Estimates, from a fitted model

ML-estimated energy gap [eV]
Na3Te0.5W0.5ClO4 is 4.09
Cs4BiP0.06As2.94Se7 is 1.14
In3Ge2Bi3O13 is 3.14
DyMnS3 is 1.27
NaI3 is 1.58
Tl2CdGeS4 is 2.27
Cu2ZnSn0.68Ge0.32S4 is 1.64
RbInSe4 is 1.96
Na2SrSiS4 is 4.33
BaB2Sn5O14 is 3.87
Ir0.06Rh0.94NbS4 (P42/mnm) is 0.84
TiVIn4Te5 is 0.35
GaHg2AgSe4 is 0.61
Cr0.42V0.58O2 is 2.62
Ba1.764H2.529I0.94Br0.06 is 3.06
LiCoSe2 is 0.62